Estimated by a model fitted to DFT

Compound	Theory	Remark	Work of separation [J/m²]
film of hexagonal La(0001) on Ni$_3$Sn$_4$(100)	ML-estimated r2SCAN+rVV10	-	3
film of hexagonal La(0001) on Mo$_2$B(001)	ML-estimated r2SCAN+rVV10	-	3
film of TiN(100) on WB(112)	ML-estimated r2SCAN+rVV10	-	2.9
film of TiIr$_3$(110) on Si(110)	ML-estimated r2SCAN+rVV10	this method failed a lab check: work of separation	5
I41/amd Sn(100) on I-42d CdSnP2(110)	ML-estimated r2SCAN+rVV10	this method failed a lab check: work of separation	0.9
film of TaTe$_4$(100) on tetragonal GeO$_2$(110)	ML-estimated r2SCAN+rVV10	this method failed a lab check: work of separation	0.5
Nb(110)/V$_2$O$_5$(001) (shcherbinaite structure) interface	ML-estimated r2SCAN+rVV10	this method failed a lab check: a work of adhesion's change between two substrates	3.3
P4/mmm MnPt(110) on P43212 Cu2S(100)	ML-estimated r2SCAN+rVV10	this method failed a lab check: work of separation	1.9
film of Nb$_3$Au(110) on In(101)	ML-estimated r2SCAN+rVV10	-	3
film of ZrIr$_3$(100) on MnSb(10$\bar{1}$0)	ML-estimated r2SCAN+rVV10	-	3.7
P63/mmc Ta3AlC2(0001) on Fm-3m Ba2MgWO6(110)	ML-estimated r2SCAN+rVV10	this method failed a lab check: work of separation	1.9
film of ferroelectric orthorhombic HfO$_2$(100) on Ba$_2$OTe(001)	ML-estimated r2SCAN+rVV10	-	0.9
film of Zr$_3$Si(100) on TiAl(001)	ML-estimated r2SCAN+rVV10	-	3.9
film of CsAgO(110) on RbAu(100)	ML-estimated r2SCAN+rVV10	-	0.4
film of Be(0001) on InSb(111)A	ML-estimated r2SCAN+rVV10	this method failed a lab check: work of separation	0.9
film of HoS(100) on Al(100)	ML-estimated r2SCAN+rVV10	-	1.5